Estimated by a model fitted to DFT

MoSe2(0001)/LiH(100) interface | surrogate r²SCAN+rVV10 | work of separation: 0.36 J/m²
NiAl(110) on B2O3(01−11) (trigonal boria structure) | surrogate r²SCAN+rVV10 (remark: this method failed a lab check: a work of adhesion's change between two substrates) | work of separation: 0.54 J/m²
ScAl3(111)/Na3P(10-10) interface | surrogate r²SCAN+rVV10 (remark: this method failed a lab check: work of separation) | work of separation: 0.66 J/m²
Pnma ZrGe(010) on Fm-3m ErAs(100) | surrogate r²SCAN+rVV10 | work of separation: 1.57 J/m²
ScNi2(111)/HfC(100) interface | surrogate r²SCAN+rVV10 | work of separation: 2.98 J/m²
CoPt(001)/TiSe(10-10) interface | surrogate r²SCAN+rVV10 | work of separation: 2.84 J/m²
TiSi2(010) [Cmcm]/Nb4N5(001) interface | surrogate r²SCAN+rVV10 | work of separation: 2.79 J/m²
LaCd(110)/CuInS2(110) interface | surrogate r²SCAN+rVV10 (remark: this method failed a lab check: work of separation) | work of separation: 1.98 J/m²
Nb(110) on a polar orthorhombic hafnia-type ZrO2(110) substrate | surrogate r²SCAN+rVV10 (remark: this method failed a lab check: a work of adhesion's change between two substrates) | work of separation: 2.14 J/m²
Fm-3m RbF(100) on Fm-3m Mg2Sn(110) | surrogate r²SCAN+rVV10 | work of separation: 0.63 J/m²
Cmcm AgCuS(110) on P-3m1 Sm2O2Se(01-11) | surrogate r²SCAN+rVV10 | work of separation: 0.6 J/m²
Cmcm HfSi2(021) on R-3m PdCoO2(01-15) | surrogate r²SCAN+rVV10 | work of separation: 3.44 J/m²
Tc(0001)/Er(10-10) interface | surrogate r²SCAN+rVV10 | work of separation: 3.71 J/m²
BeO(0001)A/CaGa4O7(100) interface | surrogate r²SCAN+rVV10 | work of separation: 2.3 J/m²
ZrIr3(100)/PrOCl(001) interface | surrogate r²SCAN+rVV10 (remark: this method failed a lab check: work of separation) | work of separation: 1.2 J/m²
Mo3Ge(100)/Rb2PtCl6(100) interface | surrogate r²SCAN+rVV10 (remark: this method failed a lab check: work of separation) | work of separation: 0.74 J/m²
Pnma TiB(101) on Pnnm InS(100) | surrogate r²SCAN+rVV10 (remark: this method failed a lab check: work of separation) | work of separation: 3.1 J/m²
Rh(100)/Hf3Te2(001) interface | surrogate r²SCAN+rVV10 | work of separation: 1.83 J/m²
P63/mmc WB2(0001) on I-42d AgGaSe2(103) | surrogate r²SCAN+rVV10 (remark: this method failed a lab check: work of separation) | work of separation: 2.72 J/m²
ScNi2(100)/ScPt(110) interface | surrogate r²SCAN+rVV10 | work of separation: 3.06 J/m²
Pm-3m TbMg(110) on Fdd2 Y3Ge5(001) | surrogate r²SCAN+rVV10 | work of separation: 2.03 J/m²
Fm-3m Au(110) on R-3m PdCoO2(01-15) | surrogate r²SCAN+rVV10 | work of separation: 2.06 J/m²